A vacancy on the Rb sublattice (V_Rb) in RbTlO (space group C2/m, monoclinic) was studied in ML-DD-RSH-CAM (remark: further charges may be stable), where its transition level below conduction band (+1/0) equals 2.17 eV. Within ML-r2SCAN, AmSnAsO₆ (space group P3̄1c, trigonal) is found to have an electron mass (in the ab plane) of 7.1 m_e. Within ML-r2SCAN shifted to the HSE06 gap, Cs₂Sr₂VReH₁₂ (space group P1̄, triclinic) is found to have an estimated onset above band gap of 0.139 eV. Si₄PaO₁₀ (space group I4₁/amd, tetragonal) was studied in ML-r2SCAN, where its estimated band gap with spin-orbit coupling equals 0.81 eV.